Estimated by a model fitted to DFT

Calculations on the H interstitial in the first coordination shell of Cu substituting for Zr in monoclinic ZrO2 in P21/c with ML-estimated HSE06 (remark: shallow levels aren't counted) yield a transition level above valence band (+2/+1) of 0.22 eV.
With ML-estimated r2SCAN, we obtain for Ni migration by the interstitial mechanism in AlAs in F-43m (zinc-blende, charge +1) an activation energy for migration of 0.32 eV.